Neural-network predictions (not calculations):

ML-r2SCAN+rVV10 and r2SCAN predicts that K₃NaAc₅PS₁₂ [P-1, triclinic] has a hole Frohlich coupling of 4.8.
ML-DFT (r2SCAN) predicts that Sr2ErCu [P4mm] has a resistivity times mean free path along worst axis of 43.7 ×10⁻¹⁶ Ω m².
ML-DFT (r2SCAN) gives AcTi₂MnAl₂ZnIr [Pm, monoclinic] an elastic constant (C12) of 58 GPa.
ML-DFT (r2SCAN) predicts that AlRu₃Ga₂ [Pnnm, orthorhombic] has a mean interband ε2 from 800 to 2500 nm of 17.5.
ML-DFT (r2SCAN) gives Ca₃RhIr [C2/m, monoclinic] an absorption of a small sphere in water (700 to 1350 nm) of 7.01 μm²/μm³.
ML-DFT (r2SCAN) predicts that In₃PTe₂Se [P2₁, monoclinic] has a largest harvesting figure of 0.34 GPa.
ML-DFT (r2SCAN) gives Tb₃Tl₅SiIr₃ [I4/mmm, tetragonal] a reflectance (dip in reflectance) of 49.3 %.
ML-hybrid DFT (HSE06) gives Ba₃Re₂O₉ [C2, monoclinic] a magnetisation of 0.007 T.